# Output of a DFT surrogate for possibly hypothetical materials (not calculations)

At the ML-r2SCAN level, Nb2AuAs (I4/mmm) shows a R at λ = 650 nm of 54.7 %.